Machine-learning estimates for known or invented materials (not simulated directly)

With ML-DFT (r2SCAN), we obtain for the (110) surface of Sr5Pb3 (space group I4/mcm) a work function φ of 2.66 eV.

Calculations on the (10-11) surface of Ni2NbO3 (space group P-62m) with ML-DFT (r2SCAN) yield a work function φ of 4.04 eV.